formula & functional & remark & result \\
\hline
In0.1875Al0.125Ga0.6875As/GaAs on In0.0625Al0.8125Ga0.125As0.9375Sb0.0625(001) & ML-HSE06 with spin–orbit coupling & this method failed a lab check & electron barrier from In$_{0.1875}$Al$_{0.125}$Ga$_{0.6875}$As into GaAs 0.05 eV \\
InAlAs (18.75% In)–Al$_{0.8125}$Ga$_{0.1875}$As$_{0.5625}$P$_{0.4375}$ heterointerface grown on Ga$_{0.25}$Al$_{0.75}$As(001) & ML-HSE06 with spin–orbit coupling & this method failed a lab check & electron barrier from In$_{0.1875}$Al$_{0.8125}$As into Al$_{0.8125}$Ga$_{0.1875}$As$_{0.5625}$P$_{0.4375}$ -0.19 eV \\
In$_{0.1875}$Al$_{0.25}$Ga$_{0.5625}$As–AlAs heterointerface grown on GaAs(001) & ML-HSE06 with spin–orbit coupling & this method failed a lab check & electron barrier from In$_{0.1875}$Al$_{0.25}$Ga$_{0.5625}$As into AlAs 0.02 eV \\
In$_{0.5625}$Al$_{0.4375}$As$_{0.4375}$P$_{0.5625}$–AlAsP (87.5% P) heterointerface grown on GaAs(001) & ML-HSE06 with spin–orbit coupling & this method failed a lab check & electron barrier from In$_{0.5625}$Al$_{0.4375}$As$_{0.4375}$P$_{0.5625}$ into AlAs$_{0.125}$P$_{0.875}$ -0.50 eV \\
SiGe (68.75% Ge)–SiGe (3.125% Ge) heterointerface grown on GaAs(001) & ML-HSE06 with spin–orbit coupling & this method failed a lab check & electron barrier from Si$_{0.3125}$Ge$_{0.6875}$ into Si$_{0.96875}$Ge$_{0.03125}$ -0.59 eV \\
GaAsP (18.75% P)–In$_{0.125}$Al$_{0.375}$Ga$_{0.5}$P heterointerface grown on GaP(001) & ML-HSE06 with spin–orbit coupling & this method failed a lab check & electron barrier from GaAs$_{0.8125}$P$_{0.1875}$ into In$_{0.125}$Al$_{0.375}$Ga$_{0.5}$P -0.23 eV \\
GaAs/Al0.0625Ga0.9375P0.875Sb0.125 on GaP(001) & ML-HSE06 with spin–orbit coupling & this method failed a lab check & electron barrier from GaAs into Al$_{0.0625}$Ga$_{0.9375}$P$_{0.875}$Sb$_{0.125}$ -0.03 eV \\
Al$_{0.5}$Ga$_{0.5}$As$_{0.625}$Sb$_{0.375}$–InAlAs (31.25% In) heterointerface grown on GaSb(110) & ML-HSE06 with spin–orbit coupling & this method failed a lab check & electron barrier from Al$_{0.5}$Ga$_{0.5}$As$_{0.625}$Sb$_{0.375}$ into In$_{0.3125}$Al$_{0.6875}$As -0.07 eV \\